Machine-learning estimates for real and hypothetical materials (not calculations)

* monoclinic AuZn (P21/m), neutral Zn vacancy, Zn-rich limit: ML-r²SCAN unrelaxed formation energy E_f 0.7 eV
* orthorhombic Hf3NiC4 (Immm), neutral Hf vacancy, Hf-rich limit: ML-r²SCAN unrelaxed formation energy E_f 7 eV
* rhombohedral NiSe (R-3), neutral Ni vacancy, Ni-rich limit: ML-r²SCAN unrelaxed formation energy E_f 0.7 eV
* hexagonal V4CAs2 (P-62m), neutral C vacancy, C-rich limit: ML-r²SCAN unrelaxed formation energy E_f 2.1 eV